Machine-learning estimates, not calculations

Ce(111)/V-terminated V₂AlC(0001) by ML-estimated r2SCAN+rVV10 (remark: this method has passed no lab check, and failed one on pairs that react) => work of separation 3.39 J/m²